Machine-learning estimates, not calculations

{"compound": "silicon (Si)", "system": "Mn-Co pair (Mn_i–Co_i)", "method": "surrogate HSE06", "pairing energy (positive means attraction) for (Co_i–Mn_i) (q = +2) formed from Co_i (q = +1) + Mn_i (q = +1) [eV]": 0.06}
{"compound": "monoclinic gallium oxide", "system": "Sc-Be pair (ScGa–BeGa)", "method": "ML-predicted HSE06", "remark": "shallow levels aren't counted", "ε(+1/0) − Ev [eV]": 0.61}
{"compound": "m-zirconia", "system": "W-La pair (WZr–LaZr)", "method": "ML-predicted HSE06", "pairing energy (positive means attraction) for (La_Zr–W_Zr) (q = -2) formed from La_Zr (q = -1) + W_Zr (q = -1) [eV]": 0.01}
{"compound": "monoclinic hafnium oxide", "system": "Zr-Fe pair (ZrHf–FeHf)", "method": "ML-predicted HSE06", "pairing energy (positive means attraction) for (Fe_Hf–Zr_Hf) (q = -2) formed from Fe_Hf (q = -2) + Zr_Hf (q = 0) [eV]": 0.06}
{"compound": "garnet YAG", "system": "diffusion of interstitial Cr, 2+ charge state", "method": "estimated HSE06", "migration barrier [eV]": 0.99}
{"compound": "rutile tin dioxide", "system": "vacancy-assisted diffusion of substitutional Y on Sn sites, 5- charge state", "method": "ML-r2SCAN", "migration barrier [eV]": 2.81}
{"compound": "IGZO (InGaZnO4)", "space_group": "P2/m", "system": "vacancy-Sr pair (VGa–SrZn), alloy with ordered site occupancy", "method": "surrogate HSE06", "remark": "shallow levels aren't counted", "ε(0/-3) − Ev [eV]": 1.81}
{"compound": "indium phosphide (InP)", "system": "vacancy-assisted diffusion of substitutional W on In sites, 2- charge state", "method": "ML-predicted HSE06", "migration barrier [eV]": 2.24}
{"compound": "theta-Al2O3", "space_group": "C2/m", "system": "interstitial Be next to interstitial Cl", "method": "ML-predicted HSE06", "pairing energy (positive means attraction) for (Be_i–Cl_i) (q = -1) formed from Be_i (q = 0) + Cl_i (q = -1) [eV]": 0.71}
{"compound": "zinc selenide (ZnSe)", "system": "Na-Li pair (Na_i–Li_Zn)", "method": "ML-predicted HSE06", "pairing energy (positive means attraction) for neutral defects [eV]": 3}
{"compound": "HZO (HfZrO4)", "space_group": "Pc", "system": "P-Ga pair (PZr–GaZr), alloy with ordered site occupancy", "method": "estimated HSE06", "remark": "shallow levels aren't counted", "ε(0/-2) − Ev [eV]": 4.49}
{"compound": "aluminum nitride (AlN)", "system": "In-C pair (InAl–CAl)", "method": "ML-estimated HSE06", "pairing energy (positive means attraction) for (C_Al–In_Al) (q = -3) formed from C_Al (q = -3) + In_Al (q = 0) [eV]": 0.55}
{"compound": "rhombohedral perovskite lanthanum aluminate", "system": "F-Mo pair (F_i–Mo_La)", "method": "ML-predicted HSE06", "pairing energy (positive means attraction) for (Mo_La–F_i) (q = -2) formed from Mo_La (q = -1) + F_i (q = -1) [eV]": 0.36}
{"compound": "gallium nitride (GaN)", "system": "C-vacancy pair (C_i–V_N)", "method": "ML-estimated HSE06", "pairing energy (positive means attraction) for (V_N–C_i) (q = -1) formed from V_N (q = 0) + C_i (q = -1) [eV]": 2.94}
{"compound": "4H-silicon carbide", "space_group": "P63mc", "system": "N-Ga pair (N_i–Ga_Si)", "method": "surrogate HSE06", "pairing energy (positive means attraction) for p-type limit, EF = Ev [eV]": 1.15}
{"compound": "gallium phosphide (GaP)", "system": "Mn-N pair (Mn_i–N_P)", "method": "estimated HSE06", "remark": "shallow levels aren't counted", "ε(0/-1) − Ev [eV]": 2.14}
{"compound": "wurtzite ZnO", "space_group": "P63mc", "system": "Mo on Zn's site next to S on O's site", "method": "surrogate HSE06", "remark": "shallow levels aren't counted", "ε(+2/+1) − Ev [eV]": 1.75}
{"compound": "zinc-blende CdTe", "space_group": "F-43m", "system": "N on Te's site next to a vacancy of Cd", "method": "ML-predicted HSE06", "remark": "shallow levels aren't counted", "ε(-2/-3) − Ev [eV]": 0.95}
{"compound": "magnesium oxide (MgO)", "system": "vacancy-Zr pair (VMg–ZrMg)", "method": "ML-estimated HSE06", "pairing energy (positive means attraction) for (Zr_Mg–V_Mg) (q = -1) formed from Zr_Mg (q = +1) + V_Mg (q = -2) [eV]": 1.15}
{"compound": "anatase titanium dioxide", "system": "vacancy-assisted diffusion of substitutional Ta on Ti sites, 3- charge state", "method": "estimated r2SCAN", "migration barrier [eV]": 2.79}
{"compound": "α-quartz GeO2", "space_group": "P3121", "system": "Sc on Ge's site next to interstitial K", "method": "estimated HSE06", "remark": "shallow levels aren't counted", "ε(0/-2) − Ev [eV]": 5.45}
{"compound": "bixbyite indium oxide", "system": "vacancy-assisted diffusion of substitutional Br on O sites, 3+ charge state", "method": "ML-predicted r2SCAN", "migration barrier [eV]": 2.1}
{"compound": "zinc-blende SiGe", "space_group": "F-43m", "system": "C on Ge's site next to Sn on Si's site, an ordered alloy", "method": "estimated HSE06", "pairing energy (positive means attraction) for (C_Ge–Sn_Si) (q = 0) formed from C_Ge (q = 0) + Sn_Si (q = 0) [eV]": 0.4}
{"compound": "cubic yttrium oxide", "space_group": "Ia-3", "system": "Zn-N pair (ZnY–NO)", "method": "ML-predicted HSE06", "pairing energy (positive means attraction) for (N_O–Zn_Y) (q = +4) formed from N_O (q = +4) + Zn_Y (q = 0) [eV]": 2.21}